Machine-learning estimates, not calculations

When Ag(110) (Fm-3m) on V3B4(112) (Immm) is calculated with ML-estimated r2SCAN+rVV10, the work of separation is 2.29 J/m².
We ran ML-estimated r2SCAN+rVV10 on Cmcm BaZnOS(001) on P-3m1 SnSe2(0001) and found that its work of separation is 0.35 J/m².
When W2B(001) (I4/mcm) on CuS2(110) (Pa-3) is calculated with ML-estimated r2SCAN+rVV10, the work of separation is 4.21 J/m².
When Zn(0001) bonded to LiNbO3(11−20) is calculated with ML-estimated r2SCAN+rVV10 (remark: this method failed a lab check: a work of adhesion's change between two substrates), the work of separation is 0.51 J/m².
When Cu3Ge(001) (Pmmn) on Ba2Nb5O9(001) (P4/mmm) is calculated with ML-estimated r2SCAN+rVV10, the work of separation is 1.37 J/m².
We ran ML-estimated r2SCAN+rVV10 on Cr5B3(001) (I4/mcm) on CoSn(10-10) (P6/mmm) and found that its work of separation is 4.16 J/m².
We ran ML-estimated r2SCAN+rVV10 on Fd-3m YNi2(100) on P4/nmm HfSiS(001) and found that its work of separation is 1.95 J/m².
When TaB(010) (Cmcm) on LaZn5(11-21) (P6/mmm) is calculated with ML-estimated r2SCAN+rVV10, the work of separation is 3.54 J/m².
We ran ML-estimated r2SCAN+rVV10 on C2/m NbTe2(20-1) on Fm-3m DyH2(111) and found that its work of separation is 1.38 J/m².
When Cu3Sn(001) (Pmmn) on Ti3AlC2(0001) (P6_3/mmc) is calculated with ML-estimated r2SCAN+rVV10, the work of separation is 3.48 J/m².
We ran ML-estimated r2SCAN+rVV10 on MoC(10-10) (P-6m2) on ScTaO4(110) (P2/c) (remark: this method failed a lab check: work of separation) and found that its work of separation is 1.14 J/m².
When TiAl(110) (P4/mmm) on Rh(100) (Fm-3m) is calculated with ML-estimated r2SCAN+rVV10, the work of separation is 5.27 J/m².
When Nb2GaC(0001) (P6_3/mmc) on TiSe2(0001) (P-3m1) is calculated with ML-estimated r2SCAN+rVV10, the work of separation is 2.59 J/m².
We ran ML-estimated r2SCAN+rVV10 on NiAl(110) bonded to ScN(001) (remark: this method failed its lab check) and found that its work of separation is 1.23 J/m².
When ThNi2(10-11) (P6/mmm) on CdS(10-10) (P6_3mc) is calculated with ML-estimated r2SCAN+rVV10 (remark: this method failed a lab check: work of separation), the work of separation is 1.73 J/m².
When Th(100) (Fm-3m) on SrCuAs(0001) (P6_3/mmc) is calculated with ML-estimated r2SCAN+rVV10 (remark: this method failed a lab check: work of separation), the work of separation is 1.06 J/m².
When SrPd5(0001) (P6/mmm) on Pb(100) (Fm-3m) is calculated with ML-estimated r2SCAN+rVV10, the work of separation is 2.63 J/m².
We ran ML-estimated r2SCAN+rVV10 on Pnma Ru2Si(010) on Pmmn Cu3Sn(001) and found that its work of separation is 2.87 J/m².
We ran ML-estimated r2SCAN+rVV10 on ScAl3(100) (Pm-3m) on AlInAs2(100) (P-4m2) [zincblende (110)] (remark: this method failed a lab check: work of separation) and found that its work of separation is 1.36 J/m².
When Bi4Se3(0001) (R-3m) on Ir2Si(010) (Pnma) is calculated with ML-estimated r2SCAN+rVV10, the work of separation is 1.36 J/m².
When Fm-3m CeO2(110) on P-43m Cu3NbSe4(110) is calculated with ML-estimated r2SCAN+rVV10, the work of separation is 0.9 J/m².
When Cc Ga2S3(010) on Fm-3m SrS(100) is calculated with ML-estimated r2SCAN+rVV10, the work of separation is 0.45 J/m².
When Au(001) bonded to TiC(001) is calculated with ML-estimated r2SCAN+rVV10 (remark: this method has passed no lab check, and failed one on pairs that react), the work of separation is 1.86 J/m².
We ran ML-estimated r2SCAN+rVV10 on NiAl(110) bonded to Ta2B(101) (remark: this method has passed no lab check, and failed one on pairs that react) and found that its work of separation is 3.89 J/m².
We ran ML-estimated r2SCAN+rVV10 on YPd3(111) (Pm-3m) on Co2MnSi(111) (Fm-3m) and found that its work of separation is 3.35 J/m².
When Ir(001) bonded to Ca-ended CaTiO3(010) is calculated with ML-estimated r2SCAN+rVV10 (remark: this method failed a lab check: a work of adhesion's change between two substrates), the work of separation is 1.82 J/m².
When Sc2O2S(0001) (P6_3/mmc) on BaZnOS(110) (Cmcm) is calculated with ML-estimated r2SCAN+rVV10, the work of separation is 1.1 J/m².
When YbPd(111) (Pm-3m) on LaPt2(111) (Fd-3m) is calculated with ML-estimated r2SCAN+rVV10, the work of separation is 2.79 J/m².
We ran ML-estimated r2SCAN+rVV10 on Pm-3m MgPd(110) on Cmcm La3TaO7(001) (remark: this method failed a lab check: work of separation) and found that its work of separation is 1.05 J/m².
We ran ML-estimated r2SCAN+rVV10 on R32 Ni3S2(10-11) on P4/nmm BiOF(001) (remark: this method failed a lab check: work of separation) and found that its work of separation is 0.5 J/m².
We ran ML-estimated r2SCAN+rVV10 on Na(100) (Im-3m) on WSe2(0001) (P6_3/mmc) (remark: this method failed a lab check: work of separation) and found that its work of separation is 0.55 J/m².
When Rh(111) (Fm-3m) on SrF2(111) (Fm-3m) is calculated with ML-estimated r2SCAN+rVV10 (remark: this method failed a lab check: work of separation), the work of separation is 0.61 J/m².